Machine-learning estimates, not calculations

Within estimated HSE06, Al on In's site next to Nb on In's site in bixbyite In2O3 is found to have a binding energy (positive if they attract) (Al_In(0) + Nb_In(+2) → Al_In–Nb_In(+2)) of 0.11 eV.
Si in place of one Hf atom beside P on the O site in monoclinic HfO2 was studied in ML-estimated HSE06, where its binding energy (positive if they attract) (P_O(+3) + Si_Hf(0) → P_O–Si_Hf(+3)) equals 3.17 eV.
Within estimated HSE06, Cl occupying one N site adjacent to Ca at a site normally held by Al in wurtzite AlN is found to have a binding energy of the neutral pair of 4.72 eV.
An extra Li atom between lattice sites directly beside C occupying one Si site in 4H-SiC was studied in surrogate HSE06, where its binding energy evaluated at mid-gap equals 0.56 eV.
The Na_Zr-P_Zr complex in Hf0.5Zr0.5O2 in hafnia's polar orthorhombic form, with Hf and Zr in alternate (001) planes was studied in ML-HSE06, where its binding energy of the pair in charge state 0 equals 1.22 eV.
A nearest-neighbor pair of an extra, interstitial C atom and substitutional Te on the O sublattice in α-quartz SiO2 [P3221] was studied in ML-estimated HSE06, where its binding energy in the neutral charge state equals 1.61 eV.
Within surrogate HSE06, Ge on Ga's site next to P on Ga's site in wurtzite GaN is found to have a Fermi-level-dependent binding energy at mid-gap of -0.94 eV.
Within surrogate HSE06, a single Fe atom replacing Mo immediately neighbouring the Mn interstitial in 2H-MoS2 [P63/mmc] is found to have a pair binding energy (Fe_Mo(0) + Mn_i(0) → Fe_Mo–Mn_i(0)) of 0.15 eV.
Within estimated hybrid DFT (HSE06), vanadium in an interstitial position neighboring the Sn vacancy in romarchite (tin monoxide) is found to have an E_bind (positive = bound) for V(Sn)^2- + vanadium(i)^3+ → (V(Sn)-vanadium(i))^+ of 3.24 eV.
Within ML-HSE06, Na on Al's site next to a vacancy of O in α-Al2O3 [R-3c] is found to have a binding energy (Fermi level at mid-gap) of 2.53 eV.
The 1NN complex of the Ta-on-Ge substitution with substitutional In on the Ge site in quartz-type GeO2 was studied in ML-HSE06, where its fixed-charge binding energy for In_Ge(-1) + Ta_Ge(+1) → In_Ge–Ta_Ge(0) equals 0.86 eV.
The first-neighbour pair formed by one Be atom in place of a host Si atom and Y substituting for Hf in hafnon (HfSiO4) was studied in ML-estimated HSE06, where its stabilization energy of the pair in Be_Si(-1) + Y_Hf(-1) → Be_Si–Y_Hf(-2) equals -0.14 eV.
Within ML-HSE06, an interstitial Li atom paired with one O atom in place of a host N atom at nearest-neighbour distance in β-Si3N4 is found to have a pair binding energy at total charge -2 of 2.11 eV.
Within ML-HSE06, the first-neighbour pair formed by a vacant P site and F substituting for P in zinc-blende GaP is found to have a charge-conserving binding energy for F_P(+1) + v_P(-1) → F_P–v_P(0) of 1.31 eV.
Within ML-HSE06, an Al_Zn substitution paired with Nb replacing a Zn atom in crystalline InGaZnO4, with Ga and Zn ordered in rows is found to have an energy released by the reaction Al_Zn(+1) + Nb_Zn(+3) → Al_Zn–Nb_Zn(+4) of -0.81 eV.
Within ML-predicted HSE06, a complex of Bi at a Si site and a Co_i interstitial in SiGe, ordered as zinc blende (the real alloy is random) is found to have a binding energy of the pair in charge state 0 of 0.54 eV.